Values estimated by a neural network for materials that may not exist (not calculations):

According to ML-DFT-r2SCAN, GeMoTi4Zn2 (space group P4/mmm, no. 123) has a bulk modulus divided by modulus of rigidity of 2.40.
According to ML-r2SCAN shifted to the HSE06 gap, Bi4Br2GdO8Y (space group P4/mmm, no. 123) has an index of refraction at 589 nm for light polarized perpendicular to the c-axis of 2.43.
At the ML-DFT-r2SCAN level, Bi2CaS6Zr (space group Fdd2, no. 43) shows an average volume per atom of 25.5 Å^3/atom.
According to ML-DFT-HSE06, AsClS2Sr4 (space group I4/mmm, no. 139) has a predicted SOC-corrected minimum direct gap of 1.83 eV.
According to ML-r2SCAN+U shifted to the HSE06 gap, CrNaO6Ti2 (space group C2/c, no. 15) has a direct absorption onset at α = 1 μm⁻¹ of 4.41 eV.
At the ML-DFT-r2SCAN level, Cd4S3Se (space group P-43m, no. 215) shows a Poisson's coefficient ν of 0.377.
At the ML-DFT-r2SCAN level, silver(III) oxide (space group I4mm, no. 107) shows a square of the largest thickness-shear coupling factor k of 1.2 %.
According to ML-DFT-r2SCAN, AlGa2Pt9 (space group P21/c, no. 14) has a largest frequency gap in the phonon band structure of 18 1/cm.
According to ML-DFT-r2SCAN, P2PdPt9 (space group P4/mmm, no. 123) has a lowest of the three principal unscreened plasma energies of 3.06 eV.
At the ML-r2SCAN shifted to the HSE06 gap level, Cs3KO8U2 (space group P-3m1, no. 164) shows an Abbe number of 30.9.
According to ML-DFT-r2SCAN, BaO4Yb3 (space group R-3m, no. 166) has a reflectance (λ = 650 nm) of 36.4 %.
At the ML-DFT-r2SCAN level, In3LiZr2 (space group R-3m, no. 166) shows a lowest of the three principal unscreened plasma energies of 2.49 eV.
At the ML-DFT-r2SCAN level, Fe2NTc (space group Pnma, no. 62) shows an energetic preference for ferromagnetism over the lowest-lying alternative ordering of -24 meV per magnetic atom.
According to ML-DFT-HSE06, Ac2CoO8Pu (space group P-1, no. 2) has an electronic polarizability volume of 23.8 Å³ per formula unit.
At the ML-DFT-r2SCAN level, CuSi2W (space group P63/mmc, no. 194) shows a 700–1350 nm absorption cross section per volume of a sphere in water in the small-particle limit of 4.95 μm²/μm³.
At the ML-DFT-r2SCAN level, Ca2Ge3O12SiSn2 (space group Amm2, no. 38) shows a stiffness coefficient c13 of 49 GPa.
According to ML-DFT-r2SCAN, RuSnSb (space group P21/c) has an interband contribution to ε2 at 1.5 eV of 13.3.
At the ML-r2SCAN+SOC level, AcN4NbZn2 (space group Pmn21, no. 31) shows a spin splitting ΔCB of 0.0 meV.
At the ML-DFT-r2SCAN level, AgAs8La4MgZn6 (space group R3m, no. 160) shows a product of resistivity and mean free path of 44.6 ×10⁻¹⁶ Ω m².
According to ML-DFT-r2SCAN, Al3Pd4Sr2Zn (space group P-4m2, no. 115) (remark: probably metallic, and in good metals electrons carry most of the heat) has a κ_min of 0.596 W/m-K.
At the ML-DFT-r2SCAN level, As6Ga5Pt10Sr3 (space group P21, no. 4) shows a DOS at EF of 0.358 per eV per atom.
According to ML-DFT-r2SCAN, monoclinic zinc chloride has a polaronic binding energy of a hole of 150 meV.
According to ML-r2SCAN+rVV10, Mo3Se7Sn (space group R3, no. 146) has a F_vib including zero-point energy at 298 K of -16 meV/atom.
At the ML-DFT-r2SCAN level, AlCdFe9N3Pb (space group Amm2, no. 38) shows an average volume per atom of 12.4 Å^3/atom.